Rough figures, taken from calculations and perturbed at random

| formula | space group | case | method | remark | result |
|---|---|---|---|---|---|
| monoclinic HfO2 | P2_1/c | Y at the Hf position neighboring N at the O position | approximate HSE06 | the host may rearrange around N_O–Y_Hf(+2) | transition level ε(3+/2+) measured from the VBM 1.67 eV |
| ordered Hf0.5Zr0.5O2 | Pc | H interstitial neighboring C at the O position, alloy in an ordered configuration | approximate HSE06 | - | pairing energy for C(O)^2+ + H(i)^+ -> (C(O)-H(i))^3+ (positive means attraction) 0.8 eV |